These calculated values have been blurred a little, so none is exact.

The approximate HSE06 hybrid DFT binding energy Eb (neutral defects, energy cost of separating the pair) for a pair made of a substitutional Si impurity at the Ge site and a substitutional Si impurity at the Ge site in alpha-quartz GeO2 (P3121, trigonal) is 0.50 eV.
Our approximate r2SCAN meta-GGA estimate of the ΔE relative to the closest pair (lowest found, q = 0, d = 4.57 Å) for a pair made of a substitutional Mg impurity at the Ti site and a vacancy on the O sublattice in rutile TiO2 (remark: sensitive to the host's soft mode) is 0.63 eV.
Applied to the Hf0.6Y0.4O1.8/SiGe3 insulator-semiconductor interface (remark: a learned potential made the glass; this method failed its lab check), approximate r2SCAN with hybrid band edges gives the electron tunneling barrier as 2.47 eV.
Approximate r2SCAN (Ansatz, on VASP's structure, k points: 4, spin orbit: False) segregation energy with respect to a bulk site for the tin dopant replacing silicon at site 1 of atomic plane 2 (coordinated by 4 Si) at the interface between silicon and amorphous Mo0.33Si0.67, sample 2: -0.08 eV.
For the electron barrier from the substrate into the film for MgF2 (100) on PrOCl (001) (remark: 4f levels left out), the approximate r2SCAN+rVV10 with HSE06 band edges value is about 0.6 eV.
For Si on La's site next to a vacancy of O in hexagonal La2O3 (P-3m1), the (-/2-) CTL above the VBM expected from approximate r2SCAN meta-GGA is about 3.7 eV.
For reference, the approximate r2SCAN (VASP, relaxed, k points: 6) segregation energy with respect to a bulk site for B for Si in plane 4 (site 1, with 2 Ge and 2 Si as neighbours) at a contact of amorphous Ti0.50(Si,Ge)0.50 on Si0.5Ge0.5, sample 14 is about -0.33 eV.
For diffusion of interstitial Fe in bulk 2H-MoS2 (q = +1, unpaired electrons: 3), we find the approximate HSE06 hybrid DFT migration barrier in the (0 0 1) plane to be about 0.4 eV.
For the Mo–vacancy pair moving on the Co sublattice in fluorite-type CoSi2, the migration barrier in all three dimensions at the approximate r2SCAN meta-GGA level of theory is 2.4 eV.
The binding energy Eb (Fermi level at the host's own trapped hole's level, energy cost of separating the pair) obtained with approximate HSE06 hybrid DFT for In on Ga's site next to a vacancy of Ga in β-Ga2O3 (C2/m) (remark: In_Ga–v_Ga(+1) can rearrange into a lower defect; In_Ga–v_Ga can rearrange into a lower defect; the host may rearrange around In_Ga–v_Ga(+1); v_Ga(+2) can rearrange into a lower defect; the host may rearrange around v_Ga(+2); v_Ga can rearrange into a lower defect) is -0.55 eV.
With exchange and correlation described by approximate r2SCAN (VASP, relaxed, force limit: 0.01, spin orbit: False), the electron Schottky barrier shift ΔφBn for Sb for Si in plane 2 (site 3, with 2 Ti and 4 Si as neighbours) at a contact of amorphous Ti0.50Si0.50 on Si, sample 14 is -0.05 eV.
